A fitted model's guesses for real and hypothetical materials

Formula, Symmetry, Theory, Highest plasma frequency [eV]
orthorhombic Sr10Al24As2Au, Cmmm, ML-r²SCAN, 3.06
rhombohedral ScCoB2Al4, R-3m, ML-r²SCAN, 4.47
tetragonal Ta5Re2Os8Al5, I4/mmm, ML-r²SCAN, 2.86
orthorhombic Eu3Ga5, Cmcm, ML-r²SCAN, 2.40
tetragonal Ti2FeNi5S2, P4/mmm, ML-r²SCAN, 3.06
tetragonal MgIn6Ga6AgAu2, P4/mmm, ML-r²SCAN, 7.47
tetragonal Al8FeSi2BMo4, P4/mcc, ML-r²SCAN, 2.83
Y2ScPt2In3, Amm2, ML-r²SCAN, 5.44
Sc21Mn7V3Ge21C2, Cmc21, ML-r²SCAN, 2.03
Ni3C, Imm2, ML-r²SCAN, 5.27
Zr3Fe9Ir2Rh6, Pmmm, ML-r²SCAN, 3.42
TiPd2, Pnma, ML-r²SCAN, 2.87
Mg3RhGa, Pmmn, ML-r²SCAN, 6.16
rhombohedral Mg2Rh3Al, R-3m, ML-r²SCAN, 4.73
orthorhombic CaBi2O5, Cmcm, ML-r²SCAN, 3.83
orthorhombic Y2BiAg, Imm2, ML-r²SCAN, 3.28
NdMn4B4, P42/n, ML-r²SCAN, 1.70
tetragonal Ba5Hg3O, P4/nmm, ML-r2SCAN+rVV10, 2.39
Zr3Cu4SnIr4, Pc, ML-r²SCAN, 3.40
monoclinic As2FePd8, C2/m, ML-r²SCAN, 3.75
orthorhombic TaV3Co4, Pmmm, ML-r²SCAN, 3.51
rhombohedral La3MgZn8, R3m, ML-r²SCAN, 3.33
tetragonal Ca2LaTeO6, I4/m, ML-r²SCAN, 1.81
YPd5In2, I4/mmm, ML-r²SCAN, 4.45
monoclinic ScPd8Sn2, C2/m, ML-r²SCAN, 4.45
hexagonal Nb6V15Ga14Ni, P-62m, ML-r²SCAN, 1.98
monoclinic Nb6NiFe5, C2/m, ML-r²SCAN, 3.45
La3Mg2Ag, Cmmm, ML-r²SCAN, 3.21
orthorhombic Sc3Ni4Rh2Si2, Immm, ML-r²SCAN, 4.16
tetragonal SrNi2AsP, P4/nmm, ML-r²SCAN, 4.80
tetragonal Ba2Ir3AgSb4, P-4m2, ML-r2SCAN+rVV10, 4.36
orthorhombic Mo3Mn3B8, Pmm2, ML-r²SCAN, 4.22